Estimated by a model fitted to DFT

Crystal	Symmetry	Case	Method	Result
CuAu-I ordered InGaAs2	P-4m2	F on the As sublattice with one Sn atom in place of a host In atom as its nearest neighbour, an ordered alloy	surrogate HSE06	neutral binding energy 0.54 eV
beta-Si3N4	P63/m	Ti substituting for Si and substitutional Te on the N site on neighbouring sites	ML-estimated HSE06	binding energy (Fermi level at the conduction band's bottom) 0.4 eV
alpha-Ge	-	interstitial Cl atom directly beside one Bi atom in place of a host Ge atom	ML-HSE06	binding energy of the +1 complex 0.06 eV
α-quartz SiO2	P3221	complex of substitutional boron on the silicon sublattice and gallium in place of one oxygen atom	ML-HSE06	binding energy (Fermi level at mid-gap) 2.73 eV
rock-salt MgO	-	nearest-neighbor pair of substitutional titanium on the magnesium sublattice and a phosphorus atom occupying a magnesium site	surrogate HSE06	pair binding energy (P_Mg(+1) + Ti_Mg(+2) → P_Mg–Ti_Mg(+3)) -0.2 eV
ceria (CeO2)	-	complex of a P_O substitution and a H_i interstitial	surrogate HSE06	binding energy (positive if they attract) (P_O(+7) + H_i(+1) → P_O–H_i(+8)) -0.63 eV
wurtzite AlN	P63mc	Nb on Al's site next to S on N's site	surrogate HSE06	neutral binding energy 1.24 eV
rutile SnO2	-	complex of a single W atom replacing Sn and the As-on-O substitution at nearest-neighbour separation	ML-estimated HSE06	pair binding energy at total charge +5 -1.31 eV
crystalline InGaZnO4, with Ga and Zn ordered in rows	-	nearest-neighbour configuration of La on the Zn sublattice and W substituting for In	ML-HSE06	binding energy of the +3 complex -0.43 eV
bulk 2H-WS2	-	substitutional Si on the S site and the Mn_i defect on neighbouring sites	estimated HSE06	binding energy of the neutral pair 2.47 eV
Hf0.5Zr0.5O2 in hafnia's polar orthorhombic form, with Hf and Zr in alternate (001) planes	-	La at a Zr site paired with a vacancy on the Hf site	ML-predicted HSE06	binding energy of the neutral pair 1.36 eV
c-BN	-	F at an interstitial site as a nearest neighbour of I substituting for N	ML-HSE06	binding energy evaluated at mid-gap 2.27 eV
4H-SiC	-	Cl_i-Cu_i pair	ML-estimated HSE06	binding energy (positive if they attract) (between neutral defects) 2.21 eV
wurtzite GaN	-	Sc at a Ga site beside Re substituting for Ga	estimated HSE06	binding energy (positive if they attract) (Fermi level at mid-gap) 0.16 eV
zinc-blende GaP	-	Li in place of one Ga atom next to a Cr interstitial	estimated HSE06	defect-pair binding energy for Li_Ga(-1) + Cr_i(+1) → Li_Ga–Cr_i(0) 1.89 eV
cubic BAs	F-43m	Zn-on-B substitution with a single Cu interstitial as its nearest neighbour	ML-estimated HSE06	binding energy at E_F = the conduction band's bottom 0.63 eV
diamond	-	yttrium on the carbon site beside a barium atom occupying a carbon site	ML-predicted HSE06	binding energy of the neutral pair 6.57 eV
rutile GeO2	-	K on Ge's site next to Zr on Ge's site	estimated HSE06	binding energy evaluated at the valence band's top 0.26 eV
alpha-Al2O3	R-3c	complex of silicon at an aluminum site and a nitrogen interstitial	ML-predicted HSE06	stabilization energy of the pair in Si_Al(+1) + N_i(+3) → Si_Al–N_i(+4) -0.84 eV
cubic InP	F-43m	nearest-neighbour configuration of the Cl_i defect and Mo on the In sublattice	estimated HSE06	energy lowering upon pairing, Mo_In(+1) + Cl_i(+1) → Mo_In–Cl_i(+2) 0.62 eV
HfSiO4	I41/amd	La on Hf's site next to N on O's site	estimated HSE06	binding energy (positive if they attract) (La_Hf(-1) + N_O(+5) → La_Hf–N_O(+4)) 2.13 eV
hexagonal La2O3	P-3m1	interstitial F next to interstitial vanadium (V, which isn't a vacancy)	ML-DFT-HSE06	binding energy (positive if they attract) (between neutral defects) 3.51 eV
zinc-blende AlAs	-	F atom occupying an As site paired with Mo on the Al site	ML-predicted HSE06	binding energy of the neutral pair 1.13 eV
anatase TiO2	-	Ni atom at an interstitial site beside Sr at a Ti site	ML-predicted HSE06	energy released by the reaction Sr_Ti(0) + Ni_i(+2) → Sr_Ti–Ni_i(+2) 0.24 eV